Learned estimates of DFT results for real and hypothetical materials:

* Pm-3m HoTl(110) on Fm-3m GeTe(111), fit 2: ML-r²SCAN+rVV10 (remark: this method failed a lab check) work of separation 1.45 J/m²
* Fm-3m SnF3(110) on R-3m RbLaO2(0001): ML-r²SCAN+rVV10 with HSE06 band edges valence offset (film less substrate) -2.72 eV
* I-42d CuGaTe2(110) covered by Fm-3m Ag(100): ML-r²SCAN+rVV10 (remark: this method failed a lab check) work of separation 1.04 J/m²
* SrCaPbBr6 (P42nm): ML-r²SCAN+rVV10 shear modulus 7.8 GPa
* Fm-3m LiI(100)/Pca21 CoAsS(010) junction: ML-r²SCAN+rVV10 with HSE06 band edges valence offset (film less substrate) -0.91 eV
* Fe12O17 (C2/m): ML-HSE06 estimated band gap 0.91 eV
* ordered Mg0.8Cd0.2S (#156), Cd_i migration, ion charge: 1, path: the easiest: ML-HSE06 on a learned potential's paths migration barrier 0.60 eV
* K4Er4CdPb3Cl24 (#149): ML-HSE06, on the structure from r²SCAN+rVV10 electronic permittivity in HSE06 2.83
* strontium bismuth nickel selenide (SrBi2NiSe5) (#63), (021) facet: ML-RPBE adsorption energy of N by RPBE 1.94 eV
* sodium magnesium tin selenide (Na2MgSnSe4) (#82): ML-r2SCAN hole mass 1.36 m_e
* RbS2IO8 (#70): ML-r2SCAN estimated band gap 3.21 eV
* largely disordered Rh3Y on amorphous ZrO2 with 4.5 O/nm² between them: ML-r2SCAN (remark: a learned potential made the glass; this method failed a lab check) effective work function 4.43 eV
* amorphous Fe46Si30Nb10B14: ML-r2SCAN (remark: a learned potential made the glass; the modulus is about 15% above a fully relaxed glass's) Young's modulus 179 GPa
* barium aluminum plutonium oxide (Ba2AlPuO6) (#166): ML-r2SCAN electron effective mass 17.0 m_e
* Cd0.4375Zn0.5625Se/Al0.875In0.125P heterojunction, coherently strained to (001)-oriented InP: ML-HSE06 + SOC (remark: this method failed a lab check) hole barrier from the first layer into the second -0.29 eV
* CuNi6Sn intermetallic (#12): ML-r2SCAN plasma frequency 4.31 eV